antiperovskite SnSc3C, Sn/Sc site exchange, charge: 0 by ML-r2SCAN → energy cost of swapping two nearby atoms 6.44 eV
Sc3Ga4Au8 in P42/mmc, Sc and Au on each other's sites, charge: 0 by ML-r2SCAN → energy cost of swapping two nearby atoms 1.47 eV
Hf3TiGa16C16 (hafnium titanium gallium carbide) in I212121, Ga/Hf site exchange, charge: 0 by ML-r2SCAN → energy cost of swapping two nearby atoms 1.86 eV
CuZn2InS4 in I-4, Zn and Cu on each other's sites, charge: 0 by ML-r²SCAN+rVV10 → energy cost of swapping two nearby atoms 0.18 eV
Tl3Bi2Au3S6 (thallium bismuth gold sulfide) in Pnn2, Bi/S site exchange, charge: 0 by ML-r2SCAN → energy cost of swapping two nearby atoms 1.80 eV
WMn intermetallic in Fd-3m, Mn/W site exchange, charge: 0 by ML-r2SCAN → energy cost of swapping two nearby atoms 0.25 eV
Lu4As3Se in Cmmm, Lu/Se site exchange, charge: 0 by ML-r²SCAN+rVV10 → energy cost of swapping two nearby atoms 7.23 eV
Sc3TiN4 (scandium titanium nitride) in Pm-3m, Ti/Sc site exchange, charge: 0 by ML-r2SCAN → energy cost of swapping two nearby atoms -0.24 eV